Surrogate-model predictions

formula  symmetry  case  theory  remark  result
Hf0.5Zr0.5O2 in hafnia's polar orthorhombic form, with Hf and Zr in alternate (001) planes  -  one La atom in place of a host Hf atom as a nearest neighbour of Si occupying one Zr site  ML-predicted HSE06  shallow levels aren't counted  ε(+1/0) − E_V 0.81 eV
diamond cubic Si  Fd-3m  cobalt interstitial paired with a sodium atom at an interstitial site  ML-predicted HSE06  shallow levels aren't counted  +2/+1 charge-state transition energy above the VBM 0.71 eV
4H-SiC  P63mc  Cd on the Si sublattice as a nearest neighbour of the Li_i defect  ML-predicted HSE06  shallow levels aren't counted  ε(0/-1) above the valence band maximum 0.75 eV
wurtzite ZnO  -  nearest-neighbor pair of Re at a Zn site and an Al_Zn substitution  surrogate HSE06  shallow levels aren't counted  transition level above valence band (+4/+3) 0.71 eV